These calculated values have been blurred a little, so none is exact

monoclinic HfO<sub>2</sub>, In substituting for Hf adjacent to Zr substituting for Hf (InHf–ZrHf); approximate HSE06 (remark: the host may rearrange around In_Hf(+1)); binding energy E<sub>b</sub> for In<sub>Hf</sub><sup>+</sup> + Zr<sub>Hf</sub><sup>0</sup> -> (In<sub>Hf</sub>-Zr<sub>Hf</sub>)<sup>+</sup> (isolated defects minus complex) 0.03 eV
Si, substitutional In atom adjacent to a substitutional Te atom (InSi–TeSi); approximate HSE06; binding energy E<sub>b</sub> for neutral pair from neutral constituents (isolated defects minus complex) 1.73 eV
4H-SiC (space group P63mc), Be on Si's site next to Mg on Si's site; approximate HSE06; binding energy E<sub>b</sub> for neutral pair from neutral constituents (isolated defects minus complex) 0.23 eV
theta-Al2O3 (space group C2/m), F on O's site next to a vacancy of O; approximate HSE06; binding energy E<sub>b</sub> for E<sub>F</sub> at the VBM (isolated defects minus complex) -0.57 eV
monoclinic ZrO2 (space group P21/c), Hf on Zr's site next to Ta on Zr's site; approximate HSE06; binding energy E<sub>b</sub> for Hf<sub>Zr</sub><sup>0</sup> + Ta<sub>Zr</sub><sup>+</sup> -> (Hf<sub>Zr</sub>-Ta<sub>Zr</sub>)<sup>+</sup> (isolated defects minus complex) -0.01 eV